Surrogate-model predictions

| Compound | Space group | System | Theory | Result |
|---|---|---|---|---|
| monoclinic ZrO2 | - | nearest-neighbor pair of a N interstitial and an extra, interstitial Fe atom | estimated HSE06 | binding energy (positive if they attract) (Fermi level at the host's own trapped hole's level) -1.17 eV |
| zinc-blende InP | - | Zn on In's site next to interstitial Be | estimated HSE06 | fixed-charge binding energy for Zn_In(-1) + Be_i(+2) → Zn_In–Be_i(+1) 1.05 eV |
| zinc-blende ZnS | F-43m | vacancy left by a missing S atom as a nearest neighbour of I on the S sublattice | surrogate HSE06 | neutral complex dissociation energy 1.17 eV |
| zinc-blende BAs | - | Na_B-H_i pair | estimated HSE06 | binding energy (positive if they attract) (between neutral defects) 1.63 eV |
| bulk 2H-MoS2 | - | one C atom in place of a host Mo atom as a nearest neighbour of Sn occupying one Mo site | estimated HSE06 | binding energy at E_F = the conduction band's bottom -0.55 eV |
| CuAu-type InGaAs2 | - | Lu substituting for In paired with a Sr_In substitution, an ordered alloy | surrogate HSE06 | neutral complex dissociation energy -0.04 eV |
| monoclinic HfO2 | - | N at an O site beside N at an O site | surrogate HSE06 | binding energy, neutral complex from neutral partners 1.63 eV |
| quartz-type GeO2 | - | Ca-on-Ge substitution and the Ag_Ge substitutional defect on neighbouring sites | ML-HSE06 | pair binding energy at total charge -1 2.08 eV |
| silicon | - | single Zn atom replacing Si directly beside a single Na interstitial | ML-predicted HSE06 | binding energy of the complex formed via Zn_Si(-2) + Na_i(+1) → Zn_Si–Na_i(-1) 1.12 eV |
| alpha-GaN | - | Y at a site normally held by Ga and F at an interstitial site on neighbouring sites | ML-estimated HSE06 | binding energy (positive if they attract) (Y_Ga(0) + F_i(0) → Y_Ga–F_i(0)) 0.71 eV |
| alpha-SnO | P4/nmm | Ba atom occupying a Sn site paired with Mo replacing a Sn atom | ML-HSE06 | binding energy of the pair in charge state +2 0.02 eV |
| β-Ga2O3 | - | Re_Ga-V_Ga pair | ML-HSE06 | binding energy (positive if they attract) (Re_Ga(+2) + v_Ga(-1) → Re_Ga–v_Ga(+1)) 2.63 eV |